Calculated results with some random noise added

Compound & Case & Method & Pairing energy (positive = bound) for neutral pair from neutral constituents [eV] \\
\hline
ferroelectric orthorhombic hafnia & vacancy–titanium defect pair (V$_\text{O}$–Ti$_\text{Hf}$) & approximate hybrid DFT (HSE06) & 0.81 \\